Formula & Functional & Remark & n-type SBH [eV] \\
\hline
ScRu on 4H-SiC(0001) & ML-r2SCAN with HSE06 band edges & this method failed a lab check & 1.3 \\
ScGe–AlAs(001) interface & ML-r2SCAN with HSE06 band edges & this method failed a lab check & 0.5 \\
ScRu–InGaAs$_{2}$(001) interface & ML-r2SCAN with HSE06 band edges & this method failed a lab check & -0.3 \\
ScPt$_{3}$–Si(110) interface & ML-r2SCAN with HSE06 band edges & this method failed a lab check & 0.6 \\
Lu$_{3}$Si$_{5}$–InGaP$_{2}$(110) interface & ML-r2SCAN with HSE06 band edges & this method failed a lab check & 0.7 \\
Ti$_{5}$Ge$_{3}$–ZnSe(110) interface & ML-r2SCAN with HSE06 band edges & this method failed a lab check & 0.6 \\
Nb$_{3}$Sn–GaAs(100) interface & ML-r2SCAN with HSE06 band edges & this method failed a lab check & 0.6 \\
Nb$_{4}$N$_{5}$–Cd$_{2}$SeTe(001) interface & ML-r2SCAN with HSE06 band edges & this method failed a lab check & 0.1 \\
YAu on Si(110), with segregated Ge & ML-r2SCAN with HSE06 band edges & this method failed a lab check & 0.4 \\
RhIn–CdS(10$\bar{1}$0) interface & ML-r2SCAN with HSE06 band edges & this method failed a lab check & 0.3 \\
Ti$_{3}$Pt$_{5}$–ZnS(001) interface & ML-r2SCAN with HSE06 band edges & this method failed a lab check & 1.2 \\
Sc3Si5 on O-terminated diamond(110) & ML-r2SCAN with HSE06 band edges & this method failed a lab check & 3.0 \\